# Properties predicted by machine learning for real and hypothetical materials (not calculations)

| formula | space group | system | method | remark | result |
|---|---|---|---|---|---|
| CrAlF₆(011̄2) surface | R3̄ | from the bulk band edges | ML-HSE06 | - | VBM depth below vacuum 11.1 eV |
| Zr₃GeRe₅(011̄8) surface | R3̄m | - | ML-r2SCAN | - | surface formation energy 2.7 J m-2 |
| Mo₇Ni₃O₂₀ | Cmmm | - | ML-HSE06 | - | estimated band gap 0.6 eV |
| cadmium (0001)/Zr-terminated zirconium diboride (0001) interface | - | - | ML-r2SCAN+rVV10 | this method failed a lab check | interfacial work of separation 2.8 J m-2 |
| Ga₁₅TiSi₁₆O₄₈(0001) surface | P31m | - | ML-r2SCAN | - | surface formation energy 1.0 J m-2 |
| Zr₃Mo deposited on amorphous zirconia | - | - | ML-r2SCAN | a learned potential made the glass | work per unit area to separate the interface without relaxation 4.0 J m-2 |
| Lu₂Sr₅O₈ | Immm | - | ML-HSE06 | - | estimated band gap 4.4 eV |
| Sn₅Ti₄O₁₈ | P321 | - | ML-PBE0 | without LO-TO splitting | ω_max(Γ) 803 cm^-1 |
| InBa₃Se₄Br | I4/mcm | tin atom occupying an indium lattice site (Sn_In) | ML-r2SCAN+rVV10 with HSE06 band edges | further charges may be stable | (1+/0) level relative to the valence band maximum 2.2 eV |
| interface of gallium nitride with In₀.₀₆₂₅Ga₀.₉₃₇₅N, coherently strained to (0001)-oriented MgO | - | - | ML-HSE06+SOC | this method failed a lab check | conduction-band edge of In₀.₀₆₂₅Ga₀.₉₃₇₅N above that of GaN -0.2 eV |
| Ba₆O₃Se₂S | C2/m | - | ML-r2SCAN+rVV10 | without LO-TO splitting | ω_max(Γ) 339 cm^-1 |
| Al₂La₅(021) surface | Ibam | - | ML-r2SCAN | - | vacuum work function 2.9 eV |
| hexagonal boron nitride (0001)/AgScO₂ (011̄2) interface | - | - | ML-r2SCAN+rVV10 with HSE06 band edges | - | valence-band edge of BN above that of AgScO₂ -0.7 eV |
| melt-quenched amorphous Ge₂₀.₅In₁₄.₂La₇.₁O₂₉.₁N₂₉.₁ | - | - | ML-r2SCAN+rVV10 | a learned potential made the glass | density 5.9 g/cc |
| ZnPd₃Y₂ | P6₃/mmc | - | ML-r2SCAN | - | ω_p 3.6 eV |
| Pt₃Sn (111)/ML phosphorene | - | - | ML-r2SCAN+rVV10 with HSE06 band edges | this method failed a lab check | φ_Bn 0.4 eV |